{"compound": "As3 Ba1 Bi1 P1 Sr3", "space_group": "P-1", "method": "ML-r2SCAN+rVV10", "estimated least direct gap slope with log volume [eV]": 0.46}
{"compound": "(NH4)2HgCl4·H2O", "space_group": "Pbam", "method": "ML-r2SCAN+rVV10", "estimated least direct gap slope with log volume [eV]": -0.13}
{"compound": "SrCa2Ge3Te6", "space_group": "C2/m", "method": "ML-r2SCAN+rVV10", "estimated least direct gap slope with log volume [eV]": 0.87}
{"compound": "potassium triniobate", "space_group": "P2_1/m", "method": "ML-r²SCAN", "estimated least direct gap slope with log volume [eV]": -0.97}
{"compound": "Mg1 N4 Si1 W1", "space_group": "I-4", "method": "ML-r²SCAN", "estimated least direct gap slope with log volume [eV]": -1.50}
{"compound": "As4 Mg1 Si2 Zn1", "space_group": "I-4", "method": "ML-r²SCAN", "estimated least direct gap slope with log volume [eV]": 0.52}
{"compound": "Ba3 Cr1 In3 O9", "space_group": "R-3", "method": "ML-r2SCAN+U", "estimated least direct gap slope with log volume [eV]": -2.92}
{"compound": "K2 Mn1 N6 O12 Sr1", "space_group": "Fm-3", "method": "ML-r2SCAN+U", "estimated least direct gap slope with log volume [eV]": 4.42}
{"compound": "RbScC3N6", "space_group": "P21", "method": "ML-r2SCAN+rVV10", "estimated least direct gap slope with log volume [eV]": -0.71}
{"compound": "Al2 Mg1 P4 Sr2", "space_group": "C2/m", "method": "ML-r²SCAN", "estimated least direct gap slope with log volume [eV]": 2.04}
{"compound": "Al1 In1 Mg1 S4", "space_group": "Imma", "method": "ML-r²SCAN", "estimated least direct gap slope with log volume [eV]": -2.66}
{"compound": "Ba4 Mn1 O14 V2 Y1", "space_group": "Fmm2", "method": "ML-r2SCAN+U", "estimated least direct gap slope with log volume [eV]": 1.05}
{"compound": "B4 Ce1 F1 H2 O8", "space_group": "Cc", "method": "ML-r2SCAN+U", "estimated least direct gap slope with log volume [eV]": 0.19}
{"compound": "SrCaMgF6", "space_group": "P-31c", "method": "ML-r²SCAN", "estimated least direct gap slope with log volume [eV]": -4.53}
{"compound": "B2 F10 La1 Na1", "space_group": "P2_1/m", "method": "ML-r²SCAN", "estimated least direct gap slope with log volume [eV]": -4.55}
{"compound": "Cs1 H8 N3", "space_group": "P6_3mc", "method": "ML-r2SCAN+rVV10", "estimated least direct gap slope with log volume [eV]": -3.55}
{"compound": "Ca2 Mn1 Nb1 O7", "space_group": "Cm", "method": "ML-r2SCAN+U", "estimated least direct gap slope with log volume [eV]": -0.76}
{"compound": "Al1 F1 Se1", "space_group": "P6_3mc", "method": "ML-r2SCAN+rVV10", "estimated least direct gap slope with log volume [eV]": -1.31}
{"compound": "F6 In1 Sb1 V1", "space_group": "P3", "method": "ML-r2SCAN+U+rVV10", "estimated least direct gap slope with log volume [eV]": 0.62}
{"compound": "O1 S3 Zn4", "space_group": "P-43m", "method": "ML-r²SCAN", "estimated least direct gap slope with log volume [eV]": -2.98}
{"compound": "Zr2VCo6As2O16", "space_group": "P21/m", "method": "ML-r²SCAN", "estimated least direct gap slope with log volume [eV]": 1.26}
{"compound": "Ac2 Fe1 O6 Pd1", "space_group": "C2/m", "method": "ML-r2SCAN+U", "estimated least direct gap slope with log volume [eV]": 1.38}
{"compound": "Ag4 Ca2 Ge1 S8 Si1", "space_group": "I-4", "method": "ML-r2SCAN+rVV10", "estimated least direct gap slope with log volume [eV]": -0.40}
{"compound": "C4H10BrNO3", "space_group": "P21", "method": "ML-r2SCAN+rVV10", "estimated least direct gap slope with log volume [eV]": -0.32}
{"compound": "Ac8 Cl2 Cr1 H12 O2 S2", "space_group": "P-1", "method": "ML-r2SCAN+rVV10", "estimated least direct gap slope with log volume [eV]": 2.42}
{"compound": "SrTeSn2F8", "space_group": "Pmmm", "method": "ML-r2SCAN+U", "estimated least direct gap slope with log volume [eV]": -0.45}
{"compound": "Ba2S3", "space_group": "Cm", "method": "ML-r2SCAN+rVV10", "estimated least direct gap slope with log volume [eV]": 0.54}
{"compound": "Sr2PdZrSe6", "space_group": "P21/c", "method": "ML-r²SCAN", "estimated least direct gap slope with log volume [eV]": 1.14}
{"compound": "Sr3La2MoO9", "space_group": "C2/m", "method": "ML-r²SCAN", "estimated least direct gap slope with log volume [eV]": 1.32}
{"compound": "Ba1 La2 N4 Ti1", "space_group": "Cmcm", "method": "ML-r²SCAN", "estimated least direct gap slope with log volume [eV]": 1.48}
{"compound": "Ca1 O11 P4", "space_group": "P2_1/c", "method": "ML-r²SCAN", "estimated least direct gap slope with log volume [eV]": -1.84}
{"compound": "Cu2 O4 Pb1 Si1", "space_group": "I222", "method": "ML-r²SCAN", "estimated least direct gap slope with log volume [eV]": 1.92}